Surrogate-model predictions

According to ML-estimated HSE06, F on O's site next to interstitial Be in θ-Al2O3 has a fixed-charge binding energy (q = +3) of -1.09 eV.

According to surrogate HSE06, the nearest-neighbour pair of substitutional As on the O site and a single N atom replacing O in cubic In2O3 (remark: shallow levels aren't counted) has a +4/+2 charge-state transition energy above the VBM of 1.6 eV.

According to estimated r2SCAN, interstitial gallium diffusion in GeO2 (P3121) (α-quartz, charge -1) has an energy barrier for diffusion (excluding formation) of 1.3 eV.

At the ML-HSE06 level, a single Hf atom replacing Si as a nearest neighbour of the Zr-on-Si substitution in beta-Si3N4 shows a binding energy, neutral complex from neutral partners of 0.03 eV.

At the surrogate HSE06 level, a complex of an extra, interstitial N atom and interstitial O in beta-Ga2O3 (C2/m) (remark: shallow levels aren't counted) shows a thermodynamic charge transition level (+1/0) from the valence band of 2.48 eV.

According to ML-predicted HSE06, the 1NN complex of Zn on the Ge sublattice with one Cl atom in place of a host Ge atom in germanium has a binding energy at E_F = the conduction band's bottom of 1.34 eV.

According to estimated HSE06, Al at a site normally held by Hf adjacent to Be on the Hf sublattice in polar orthorhombic HfO2 (remark: shallow levels aren't counted) has a 0/-1 thermodynamic level (from VBM) of 1.29 eV.

According to ML-HSE06, Be replacing a Hf atom paired with N replacing an O atom in HfZrO4 (Pc) (an ordered alloy) (remark: shallow levels aren't counted) has a +2/+1 ionization level above the VBM of 2.21 eV.

According to estimated HSE06, the N_O substitutional defect and the Na_i defect on neighbouring sites in wurtzite ZnO has a binding energy at E_F = the conduction band's bottom of 0.67 eV.

According to estimated HSE06, the nearest-neighbour configuration of an interstitial F atom and one Zn atom in place of a host Mg atom in MgO (Fm-3m) (remark: shallow levels aren't counted) has a +1/0 thermodynamic level (from VBM) of 0.9 eV.

According to ML-predicted HSE06, interstitially diffusing Lu in the +3 charge state in In0.5Ga0.5As, with In and Ga in alternate (001) planes (the real alloy is mostly random) has a diffusion barrier of 1.39 eV.

At the ML-predicted r2SCAN level, migration of interstitial Y in C (Fd-3m) (diamond-cubic, charge +1) shows a kinetic barrier to long-range diffusion of 2.86 eV.

At the ML-estimated r2SCAN level, Cr_int [+2] in WS2 (P63/mmc) (bulk 2H) shows a kinetic barrier to long-range diffusion of 1.09 eV.

At the surrogate HSE06 level, the Hf_B-S_N complex in cubic BN (remark: shallow levels aren't counted) shows a transition level for +1/0 relative to the VBM of 4.02 eV.

At the surrogate HSE06 level, one P atom in place of a host Si atom paired with a single Li interstitial at nearest-neighbour distance in Si-I shows a binding energy of the +2 complex of -0.55 eV.

According to ML-predicted HSE06, Br on the N site paired with O at a N site in wurtzite AlN (P63mc) has a binding energy (positive if they attract) (between neutral defects) of 0.9 eV.